Surrogate-model predictions

{"formula": "baddeleyite-type HfO₂", "case": "pair made of an Ag-on-Hf substitution and a Nb-on-Hf substitution", "xc": "ML-DFT-HSE06", "remark": "shallow levels aren't counted", "acceptor ionization energy (0/1-) [eV]": 1.47}
{"formula": "diamond cubic Si", "sg": "Fd-3m", "case": "pair made of substitutional Zn and a Be interstitial defect", "xc": "ML-estimated DFT-HSE06", "E_bind (positive = bound) for (Zn(Si)–Beᵢ) (q = 0) formed from Zn(Si) (q = -1) + Beᵢ (q = +1) [eV]": 2.24}
{"formula": "4H-SiC", "case": "pair made of a Sb-on-C substitution and a vanadium interstitial defect", "xc": "ML-estimated DFT-HSE06", "remark": "shallow levels aren't counted", "(1+/0) charge transition level above the VBM [eV]": 2.52}
{"formula": "α-GaN", "case": "pair made of a Ba-on-Ga substitution and a Ca-on-Ga substitution", "xc": "ML-estimated DFT-HSE06", "E_bind (positive = bound) for (Ba(Ga)–Ca(Ga)) (q = -1) formed from Ba(Ga) (q = 0) + Ca(Ga) (q = -1) [eV]": 0.31}
{"formula": "sapphire (Al₂O₃)", "case": "pair made of a Se-on-O substitution and an O vacancy defect", "xc": "ML-predicted DFT-HSE06", "remark": "shallow levels aren't counted", "(4+/3+) charge transition level above the VBM [eV]": 0.64}